A fitted model's guesses for known or invented materials:

ML-r2SCAN predicts that a CaLa/a-SiO₂ stack (remark: a learned potential made the glass; this method failed a lab check) has an effective work function of 3.0 eV.
ML-r2SCAN predicts that a La₃Tl/a-Al₂O₃ stack, with 7 O/nm² at the interface (remark: a learned potential made the glass; this method failed a lab check) has an effective work function of 3.3 eV.
ML-r2SCAN predicts that crystalline Ta3Be on amorphous Al2O3 with 4.5 O/nm² between them (remark: a learned potential made the glass; this method failed a lab check) has an effective work function of 3.9 eV.
ML-r2SCAN predicts that crystalline TcTiC2 on amorphous HfO2 (remark: a learned potential made the glass; this method failed a lab check) has an effective work function of 4.4 eV.
ML-r2SCAN predicts that a Fe₃Bi/a-ZrO₂ stack, with 4.5 O/nm² at the interface (remark: a learned potential made the glass; this method failed a lab check) has an effective work function of 4.7 eV.
ML-r2SCAN gives a crystalline WZr/a-ZrO₂ stack (remark: a learned potential made the glass; this method failed a lab check) an effective work function of 3.6 eV.
ML-r2SCAN predicts that a NbSi/a-SiO₂ stack (remark: a learned potential made the glass; this method failed a lab check) has an effective work function of 4.2 eV.
ML-r2SCAN gives a crystalline NbTaN₂/a-HfO₂ stack, with 7 O/nm² at the interface (remark: a learned potential made the glass; this method failed a lab check) an effective work function of 5.3 eV.
ML-r2SCAN predicts that a crystalline V₃Pb/a-HfO₂ stack, with 2 O/nm² at the interface (remark: a learned potential made the glass; this method failed a lab check) has an effective work function of 3.9 eV.
ML-r2SCAN gives a TiBe/a-HfO₂ stack (remark: a learned potential made the glass; this method failed a lab check) an effective work function of 3.6 eV.
ML-r2SCAN predicts that an Au₃Ru/a-Al₂O₃ stack (remark: a learned potential made the glass; this method failed a lab check) has an effective work function of 5.0 eV.
ML-r2SCAN gives largely disordered Sc3Sb on amorphous Al2O3 (remark: a learned potential made the glass; this method failed a lab check) an effective work function of 3.3 eV.
ML-r2SCAN predicts that a LaW/a-ZrO₂ stack (remark: a learned potential made the glass; this method failed a lab check) has an effective work function of 3.5 eV.
ML-r2SCAN gives largely disordered W3Ta on amorphous HfSiO4 (remark: a learned potential made the glass; this method failed a lab check) an effective work function of 4.2 eV.
ML-r2SCAN gives crystalline Nb3HfC4 on amorphous Al2O3 (remark: a learned potential made the glass; this method failed a lab check) an effective work function of 4.0 eV.
ML-r2SCAN gives a Zr₃Mg/a-Al₂O₃ stack (remark: a learned potential made the glass; this method failed a lab check) an effective work function of 3.5 eV.